These calculated values have been blurred a little, so none is exact

A H atom at an interstitial site beside B substituting for Si in α-quartz SiO2 was studied in approximate HSE06 (remark: B_Si–H_i(-2) is lower with its parts further apart; the host may rearrange around B_Si–H_i(-2)), where its energy of the 0/-2 transition above the valence band top equals 6.85 eV.
Within approximate HSE06, one F atom in an interstitial position in the first coordination shell of a vacancy left by a missing Ga atom in hexagonal GaN (remark: v_Ga–F_i(0) can rearrange into a lower defect; v_Ga–F_i can rearrange into a lower defect) is found to have a +1/0 thermodynamic level (from VBM) of 1.12 eV.
Within approximate HSE06, interstitial H and B substituting for Si on neighbouring sites in 4H-SiC (remark: at or just beyond a band edge in HSE06) is found to have a transition level for -1/-2 relative to the VBM of 3.06 eV.
Within approximate HSE06, a complex of a single Sr atom replacing Hf and La at a site normally held by Hf at nearest-neighbour separation in polar orthorhombic HfO2 (remark: the host may rearrange around La_Hf–Sr_Hf(0)) is found to have a (0/-1) level measured from the valence band maximum of 1.1 eV.
Within approximate HSE06, the V_Ge-V_Si complex in zinc-blende SiGe (space group F-43m) (an ordered alloy) (remark: v_Ge–v_Si(0) can rearrange into a lower defect; v_Ge–v_Si can rearrange into a lower defect) is found to have a ε(0/-1) referenced to the valence band edge of 0.52 eV.
Within approximate HSE06, the Si-on-Al substitution adjacent to one C atom in place of a host Al atom in α-Al2O3 is found to have a transition level above valence band (0/-1) of 5.85 eV.
Within approximate HSE06, F substituting for O in the first coordination shell of a single N atom replacing O in β-Ga2O3 (remark: F_O–N_O(+4) may not be converged) is found to have a +4/+2 level relative to the VBM of 0.55 eV.
Within approximate HSE06, a Ge atom occupying a Zr site in monoclinic ZrO2 (space group P21/c) is found to have a E(0/-2) − E_VBM of 4.13 eV.
A single N atom replacing O with the Mo-on-In substitution as its nearest neighbour in bixbyite In2O3 was studied in approximate HSE06 (remark: the host may rearrange around Mo_In–N_O(+4)), where its location of ε(+4/+2) above the valence band edge equals 0.47 eV.
Within approximate HSE06, an Al vacancy in wurtzite AlN (remark: v_Al can rearrange into a lower defect) is found to have a E(-2/-3) − E_VBM of 2.56 eV.
Within approximate HSE06, the nearest-neighbour pair of the N_S substitutional defect and a vacancy on the S sublattice in 2H-WS2 (space group P63/mmc) is found to have a position of the 0/-1 level above the VBM of -0.03 eV.
N vacancy in BN (space group F-43m) was studied in approximate HSE06 (remark: v_N can rearrange into a lower defect), where its ε(+3/+2) referenced to the valence band edge equals 0.03 eV.
Na on Ca's site next to interstitial F in fluorite CaF2 was studied in approximate HSE06, where its +1/0 ionization level above the VBM equals 0.99 eV.
Within approximate HSE06, the Au_Si-Fe_i pair in silicon (remark: at or just beyond a band edge in HSE06) is found to have a ε(+2/+1) − E_V of -0.29 eV.
The selenium vacancy next to an extra, interstitial hydrogen atom in bulk 2H-WSe2 was studied in approximate HSE06, where its location of ε(0/-1) above the valence band edge equals 1.36 eV.
Si on N's site next to a vacancy of N in beta-Si3N4 (space group P63/m) was studied in approximate HSE06 (remark: Si_N–v_N(-4) may not be converged; at or just beyond a band edge in HSE06), where its ε(-3/-4) above the valence band maximum equals 5.61 eV.
Within approximate HSE06, the F_O-V_La pair in rhombohedral LaAlO3 (space group R-3c) is found to have a thermodynamic 0/-1 level above the valence band of 1.13 eV.
Within approximate HSE06, Mg at a Ti site in rutile TiO2 (space group P42/mnm) (remark: sensitive to the host's soft mode) is found to have a transition level above valence band (0/-2) of -0.04 eV.
The Ga_Cd-H_i pair in zinc-blende CdTe (space group F-43m) was studied in approximate HSE06, where its transition level for +2/0 relative to the VBM equals 0.4 eV.
The 1NN complex of substitutional N on the O site with F on the O sublattice in orthorhombic Si2N2O was studied in approximate HSE06, where its thermodynamic +1/0 level above the valence band equals 1.55 eV.
Be on In's site next to N on P's site in zinc-blende InP (space group F-43m) was studied in approximate HSE06, where its thermodynamic +2/-1 level above the valence band equals 0.45 eV.
The Li_Be-Li_Be complex in wurtzite BeO was studied in approximate HSE06, where its thermodynamic 0/-1 level above the valence band equals 0.9 eV.
Within approximate HSE06, B on Ge's site next to N on Ge's site in alpha-Ge is found to have a 0/-1 level, VBM-referenced of 0.83 eV.
Within approximate HSE06, F on O's site next to a vacancy of Mg in periclase (MgO) is found to have a 0/-1 level, VBM-referenced of 1.07 eV.
Within approximate HSE06, a nearest-neighbor pair of tungsten substituting for hafnium and strontium replacing a hafnium atom in HfZrO4 (space group Pc) (an ordered alloy) is found to have a position of the 0/-1 level above the VBM of 3.37 eV.
Within approximate HSE06, one N atom in place of a host O atom and F substituting for O on neighbouring sites in ZrSiO4 (space group I41/amd) is found to have an energy of the +2/+1 transition above the valence band top of 1.43 eV.
A nearest-neighbor pair of the lanthanum vacancy and an Al_La substitution in A-type La2O3 was studied in approximate HSE06 (remark: the host may rearrange around Al_La–v_La(0); the host may rearrange around Al_La–v_La(-1); Al_La–v_La can rearrange into a lower defect), where its 0/-1 level relative to the VBM equals 0.97 eV.
Within approximate HSE06, substitutional Ti on the Hf site as a nearest neighbour of P substituting for Si in HfSiO4 (space group I41/amd) is found to have a location of ε(-1/-2) above the valence band edge of 6.08 eV.
Within approximate HSE06, Sb vacancy in zinc-blende GaSb (space group F-43m) (remark: v_Sb can rearrange into a lower defect; at or just beyond a band edge in HSE06) is found to have a (+3/+1) level measured from the valence band maximum of -0.3 eV.